Estimated by a model fitted to DFT

| Compound | Theory | Remark | Separation work [J m⁻²] |
|---|---|---|---|
| V5Si3(110) grown on PtSn2(110) | estimated r²SCAN+rVV10 | - | 2.66 |
| V3Ge(110) grown on KH(100) | estimated r²SCAN+rVV10 | this method failed a lab check: work of separation | 1.17 |
| P-6m2 NbN(10-11) on P21/c As2S3(010) | estimated r²SCAN+rVV10 | this method failed a lab check: work of separation | 2.84 |
| CoSn2(100) grown on Ni(100) | estimated r²SCAN+rVV10 | - | 2.56 |